Learned estimates of DFT results for known or invented materials:

Calculations on monolayer MoSSe (S side down) on an Au(110) electrode with ML-r2SCAN+rVV10 with HSE06 band edges (remark: this method failed a lab check) yield an n-type SBH of 0.38 eV.

With ML-r2SCAN+rVV10 with HSE06 band edges, we obtain for monolayer ZrNCl on a TiN(110) electrode (remark: this method failed a lab check) an n-type SBH of -0.17 eV.

With ML-r2SCAN+rVV10 with HSE06 band edges, we obtain for monolayer MoSi2N4 on Ru(10-10) (remark: this method failed a lab check) an n-type SBH of 0.13 eV.

Calculations on monolayer WSe2 on VN(100) with ML-r2SCAN+rVV10 with HSE06 band edges (remark: this method failed a lab check) yield an n-type SBH of 0.43 eV.

Calculations on monolayer WSSe (Se side down) on Al(111) with ML-r2SCAN+rVV10 with HSE06 band edges (remark: this method failed a lab check) yield an n-type SBH of 0.87 eV.

Calculations on monolayer SnSe on VSe2 with ML-r2SCAN+rVV10 with HSE06 band edges (remark: this method failed a lab check) yield an n-type SBH of 1.46 eV.

Calculations on monolayer ZrS3 on a Mg(0001) electrode with ML-r2SCAN+rVV10 with HSE06 band edges (remark: this method failed a lab check) yield an n-type SBH of 0.01 eV.

With ML-r2SCAN+rVV10 with HSE06 band edges, we obtain for monolayer InSe on a Ru(10-10) electrode (remark: this method failed a lab check) an n-type SBH of 1.02 eV.

With ML-r2SCAN+rVV10 with HSE06 band edges, we obtain for monolayer MoSi2N4 on an Ag(111) electrode (remark: this method failed a lab check) an n-type SBH of 0.12 eV.

Calculations on monolayer HfSe2 on a RuO2(110) electrode with ML-r2SCAN+rVV10 with HSE06 band edges (remark: this method failed a lab check) yield an n-type SBH of 0.70 eV.

Calculations on monolayer MoTe2 on a Ta2Se electrode with ML-r2SCAN+rVV10 with HSE06 band edges (remark: this method failed a lab check) yield an n-type SBH of 0.30 eV.

Calculations on monolayer BiOI on a Td-WTe2 electrode with ML-r2SCAN+rVV10 with HSE06 band edges (remark: this method failed a lab check) yield an n-type SBH of -0.10 eV.

Calculations on monolayer SnSe2 on an Ir(100) electrode with ML-r2SCAN+rVV10 with HSE06 band edges (remark: this method failed a lab check) yield an n-type SBH of 0.27 eV.

With ML-r2SCAN+rVV10 with HSE06 band edges, we obtain for monolayer GaTe on NbS2 (remark: this method failed a lab check) an n-type SBH of 1.80 eV.

Calculations on monolayer SnO on a NbN(100) electrode with ML-r2SCAN+rVV10 with HSE06 band edges (remark: this method failed a lab check) yield an n-type SBH of 1.36 eV.

Calculations on monolayer antimonene on a Pb(110) electrode with ML-r2SCAN+rVV10 with HSE06 band edges (remark: this method failed a lab check) yield an n-type SBH of 0.64 eV.

Calculations on monolayer BiOBr on IrO2(110) with ML-r2SCAN+rVV10 with HSE06 band edges (remark: this method failed a lab check) yield an n-type SBH of 0.07 eV.

Calculations on monolayer α-In2Se3 (octahedral In down) on Co(10-10) with ML-r2SCAN+rVV10 with HSE06 band edges (remark: this method failed a lab check) yield an n-type SBH of -0.16 eV.

With ML-r2SCAN+rVV10 with HSE06 band edges, we obtain for monolayer PbI2 on a Sb(01-12) electrode (remark: this method failed a lab check) an n-type SBH of -0.01 eV.

With ML-r2SCAN+rVV10 with HSE06 band edges, we obtain for monolayer MoTe2 on a PdTe2 electrode (remark: this method failed a lab check) an n-type SBH of 0.84 eV.

With ML-r2SCAN+rVV10 with HSE06 band edges, we obtain for monolayer PbI2 on an Ag(100) electrode (remark: this method failed a lab check) an n-type SBH of -0.25 eV.

With ML-r2SCAN+rVV10 with HSE06 band edges, we obtain for monolayer antimonene on an Ir(110) electrode (remark: this method failed a lab check) an n-type SBH of 0.96 eV.

Calculations on monolayer MoSe2 on an AuAl2(111) electrode with ML-r2SCAN+rVV10 with HSE06 band edges (remark: this method failed a lab check) yield an n-type SBH of 0.64 eV.

With ML-r2SCAN+rVV10 with HSE06 band edges, we obtain for monolayer PtSe2 on TiSe2 (remark: this method failed a lab check) an n-type SBH of 1.24 eV.

Calculations on monolayer MoS2 on a Co(10-10) electrode with ML-r2SCAN+rVV10 with HSE06 band edges (remark: this method failed a lab check) yield an n-type SBH of 0.68 eV.

With ML-r2SCAN+rVV10 with HSE06 band edges, we obtain for monolayer MoTe2 on TaSe2 (remark: this method failed a lab check) an n-type SBH of 1.37 eV.

Calculations on monolayer phosphorene on a NbS2 electrode with ML-r2SCAN+rVV10 with HSE06 band edges (remark: this method failed a lab check) yield an n-type SBH of 1.34 eV.

Calculations on monolayer PbI2 on a NbSe2 electrode with ML-r2SCAN+rVV10 with HSE06 band edges (remark: this method failed a lab check) yield an n-type SBH of 1.51 eV.

Calculations on monolayer PtSe2 on a V(110) electrode with ML-r2SCAN+rVV10 with HSE06 band edges (remark: this method failed a lab check) yield an n-type SBH of 1.48 eV.

Calculations on monolayer WSi2N4 on In(101) with ML-r2SCAN+rVV10 with HSE06 band edges (remark: this method failed a lab check) yield an n-type SBH of 0.76 eV.

With ML-r2SCAN+rVV10 with HSE06 band edges, we obtain for monolayer ZrS3 on Nb2CS2 (remark: this method failed a lab check) an n-type SBH of 1.04 eV.

With ML-r2SCAN+rVV10 with HSE06 band edges, we obtain for monolayer arsenene on a NbN(100) electrode (remark: this method failed a lab check) an n-type SBH of 0.34 eV.